Machine-learning estimates for possibly hypothetical materials:

When Si0.89Y0.11OxNy glass (N/(N+O) = 0.4) is calculated with ML-DFT-r2SCAN (remark: a learned potential made the glass), the formation energy is -2.16 eV atom⁻¹. We ran ML-DFT-r2SCAN on Ta3Y12AsO28 (space group C2/m, No. 12) and found that its estimated band gap is 3.63 eV. We ran ML-DFT-r2SCAN on Mn3Y2Si5 (space group P4/mnc, No. 128) and found that its E_f is -0.56 eV atom⁻¹. We ran ML-HSE06 + spin-orbit coupling on the InAs/Ga0.25In0.75P heterojunction, (001) orientation, at the in-plane lattice constant of In0.25Al0.75As (remark: this method failed a lab check) and found that its conduction-band edge of In0.75Ga0.25P above that of InAs is 0.57 eV. When Pr0.7Sn0.3O1.65/single-layer MoSe2 is calculated with ML-r2SCAN with hybrid band edges (remark: a learned potential made the glass; this method failed a lab check; 4f levels left out), the conduction-band edge of Pr0.7Sn0.3O1.65 above that of MoSe2 is 2.05 eV. When a MnLa2O2Se2(001) slab (space group Cmc21, No. 36) is calculated with ML-DFT-r2SCAN, the valence band maximum below the vacuum level is 4.92 eV. We ran ML-DFT-r2SCAN on Ag4AsP3S4O4 (space group Pmm2, No. 25) and found that its incompressibility is 30.4 GPa. We ran an ML model of a dielectric-dependent hybrid + spin-orbit coupling on the Ag0.5K0.5NbO3/Bi0.5La0.5ScO3 heterojunction, (001) orientation, at the in-plane lattice constant of PrScO3 (remark: this method failed a lab check) and found that its conduction-band edge of La0.5Bi0.5ScO3 above that of K0.5Ag0.5NbO3 is 1.54 eV. We ran ML-DFT-r2SCAN on a neutral O vacancy (VO) in Nb3BiCu3Na9O16 (space group R3m, No. 160) (O-rich conditions) and found that its formation energy E_f is 3.35 eV. We ran ML-DFT-r2SCAN on amorphous Sr72Si28 oxide (remark: a learned potential made the glass) and found that its formation energy is -3.13 eV atom⁻¹. When a PtRh2Mg5(001) slab (space group P4mm, No. 99) is calculated with an ML model of the study of adsorption in HSE06 (starting from r2SCAN's structures), the adsorption energy E_ads of H at the HSE06 level is -0.39 eV. When the Si_Ga–Ga_Si double antisite in GaFe3Sc3Si2 (space group P-62m, No. 189) (charge: 0) is calculated with ML-DFT-r2SCAN, the E_f (close antisite pair) is 0.44 eV. When the (001) surface of LiFe31Si8Ge12 (space group Pm) is calculated with ML-RPBE, the E_ads(N) from RPBE is -0.17 eV. We ran ML-DFT-r2SCAN on NiAl on BAs(001) and found that its interfacial energy per unit area (γ_int) is 1.41 J/m^2. We ran ML-r2SCAN+rVV10 on amorphous Zr61Ge22Ga17 oxide (remark: a learned potential made the glass) and found that its mass density (ρ) is 5.18 g/cm3. We ran ML-r2SCAN+rVV10 on P6/mmm YSi2(10-11) on R-3m GeSb2Te4(0001) (remark: this method failed a lab check) and found that its work of interfacial separation is 0.47 J/m^2.